Estimates from a network trained on simulations.

With ML-HSE06, we obtain for the (11-2) surface plane of CdTiF5 (C2/c) (from the bulk band edges) an ionization potential of 6.82 eV.
Calculations on migration of the Ba interstitial in Ba2Sr2Bi2O (I4/mmm) (ion charge: 2, path: the easiest) with ML-r²SCAN+rVV10 on a learned potential's paths yield a migration barrier of 0.91 eV.
Calculations on CaLaCuAlO5 (Cm) with ML-r2SCAN yield a mean electron mass of 1.31 electron masses.
With ML-r²SCAN+rVV10, we obtain for AlGa3N4(010) [wurtzite (11-20)] with a MnIr(101) overlayer (remark: this method failed a lab check) a work of separation of 2.52 J/m².